Surrogate-model predictions

α-quartz SiO2, one Fe atom in an interstitial position and C at an interstitial site on neighbouring sites
functional: estimated HSE06
remark: shallow levels aren't counted
ε(0/-1) − E_V: 5.42 eV

rutile GeO2, complex of substitutional Ga on the Ge sublattice and Zn replacing a Ge atom
functional: ML-HSE06
remark: shallow levels aren't counted
ε(+1/0) measured down from the conduction band edge: 3.62 eV

monoclinic HfO2, first-neighbour pair formed by Ba occupying one Hf site and the C_Hf substitutional defect
functional: estimated HSE06
complex binding energy for total charge -6: -0.51 eV

wurtzite AlN, V_N-Ni_i pair
functional: ML-estimated HSE06
neutral complex dissociation energy: 1.63 eV

wurtzite BeO (space group P63mc), N on the O site paired with P substituting for O
functional: surrogate HSE06
stabilization energy of the pair in N_O(+1) + P_O(+1) → N_O–P_O(+2): 2.67 eV

β-Si3N4, Sb replacing a Si atom paired with a Sb atom occupying a Si site
functional: ML-estimated HSE06
remark: shallow levels aren't counted
-2/-4 level relative to the VBM: 5.69 eV

diamond-cubic Ge, Cu atom at an interstitial site next to interstitial Ni
functional: ML-estimated HSE06
binding energy (positive if they attract) (between neutral defects): 0.11 eV

hafnon, HfSiO4, nearest-neighbour configuration of Zn occupying one Hf site and the Hf monovacancy
functional: ML-predicted HSE06
remark: shallow levels aren't counted
transition level above valence band (-4/-6): 2.78 eV

silicon, Ge substituting for Si next to Br at a site normally held by Si
functional: surrogate HSE06
remark: shallow levels aren't counted
ε(+2/+1) above the valence band maximum: 0.51 eV

bulk 2H-WS2, interstitial Mn next to interstitial Ni
functional: estimated HSE06
remark: shallow levels aren't counted
transition level above valence band (+2/+1): 0.6 eV

wurtzite GaN, Ag on Ga's site next to S on N's site
functional: surrogate HSE06
complex binding energy with E_F at the conduction band's bottom: 1.41 eV

Sc2O3 (space group Ia-3), C_O bound to a nearest-neighbour O vacancy, q = 0, bixbyite
functional: ML-HSE06
kinetic barrier to long-range diffusion: 2.35 eV

ZrO2, La on interstitial sites carrying total charge +3, tetragonal
functional: ML-r2SCAN
kinetic barrier to long-range diffusion: 1.92 eV

SiC, Y atom at an interstitial site in charge state +3, 4H
functional: ML-estimated HSE06
diffusion barrier: 2.48 eV

bixbyite In2O3, calcium replacing an indium atom paired with a V_In vacancy
functional: ML-HSE06
binding energy (positive if they attract) (between neutral defects): 1.42 eV

HfZrO4 (space group Pc), Fe-on-Zr substitution immediately neighbouring Sc substituting for Hf, an ordered alloy
functional: surrogate HSE06
remark: shallow levels aren't counted
transition level above valence band (+2/+1): 0.39 eV

zinc-blende gallium arsenide (space group F-43m), oxygen interstitial neighboring a vanadium interstitial
functional: surrogate hybrid DFT (HSE06)
remark: shallow levels aren't counted
transition level above valence band (+2/+1): 0.34 eV

rutile TiO2 (space group P42/mnm), interstitial Mn adjacent to interstitial Cu
functional: ML-estimated HSE06
remark: shallow levels aren't counted
thermodynamic charge transition level (+4/+3) from the valence band: 1.6 eV

α-Al2O3 (space group R-3c), C at an Al site paired with a Fe_Al substitution
functional: ML-estimated HSE06
neutral complex dissociation energy: 1.79 eV

rutile SnO2, N on O's site next to Si on Sn's site
functional: ML-predicted HSE06
defect-pair binding energy for N_O(+4) + Si_Sn(+1) → N_O–Si_Sn(+5): 1.61 eV

zinc-blende InP (space group F-43m), Li_In substitution paired with a Mg atom occupying an In site
functional: ML-predicted HSE06
binding energy (positive if they attract) (between neutral defects): 0.36 eV

tetragonal SrTiO3 (space group I4/mcm), nearest-neighbour configuration of an extra O atom between lattice sites and substitutional Te on the O site
functional: estimated HSE06
remark: shallow levels aren't counted
transition level above valence band (+2/0): 1.59 eV

β-Ga2O3, K_Ga-Ga_i pair
functional: surrogate HSE06
binding energy of the complex formed via K_Ga(-1) + Ga_i(+3) → K_Ga–Ga_i(+2): 2.26 eV

ZrSiO4, interstitial Pt in the +2 charge state, zircon-type
functional: ML-HSE06
migration enthalpy: 1.09 eV